Within ML-RPBE, the (111) surface of Ni6GeSi (P4/mmm) is found to have an E_ads(O) from RPBE of 0.11 eV.

Within an ML model of the study of adsorption in HSE06+D4 (starting from r2SCAN's structures), a (123)-oriented orthorhombic Fe5Ge6 surface (Immm, No. 71) is found to have an adsorption energy E_ads of OH calculated using HSE06 with the D4 dispersion correction of -0.34 eV.

Within ML-RPBE, a (001)-oriented monoclinic Co6InYO12 surface (P21/m, No. 11) is found to have an E_ads(H) from RPBE of -0.90 eV.

Within ML-RPBE, a (110)-oriented tetragonal Ni7Ti surface (I4/mmm, No. 139) is found to have an E_ads(H) from RPBE of -0.59 eV.

a (10-12)-oriented hexagonal Sc3Hf4LiSi13 surface (P63mc, No. 186) was studied in an ML model of the study of adsorption in HSE06+D4 (starting from r2SCAN+rVV10's structures), where its energy change on sulfur adsorption using the HSE06 hybrid functional with Grimme's D4 dispersion equals -2.65 eV.

a (001)-oriented monoclinic Ga2PtCoTe6 surface (P2/m, No. 10) was studied in ML-RPBE, where its E_ads(S) from RPBE equals 0.89 eV.

Within ML-RPBE, the (001) surface of Ti3Rh2Al (P4/mmm) is found to have an adsorption energy of OH calculated with the RPBE functional of -1.60 eV.

a (102)-oriented tetragonal Ag2BAlS4 surface (I-4, No. 82) was studied in an ML model of the study of adsorption in HSE06 (starting from r2SCAN's structures), where its Ead of H using HSE06 equals 0.40 eV.

Within ML-RPBE, a (116)-oriented tetragonal Cu2Ag2O3 surface (I41/amd, No. 141) is found to have an E_ads(H) from RPBE of -0.99 eV.

The (001) surface of CaNiC (P42/mmc) was studied in ML-DFT-r2SCAN, where its adsorption energy E_ads of F at the r2SCAN level equals -2.56 eV.

Within ML-DFT-r2SCAN, the (010) surface of Zr3PdO (Cmcm) is found to have an adsorption energy E_ads of H at the r2SCAN level of -1.14 eV.

The (210) surface of Sc2PdPb (Fm-3m) was studied in ML-DFT-r2SCAN, where its adsorption energy E_ads of H at the r2SCAN level equals -0.72 eV.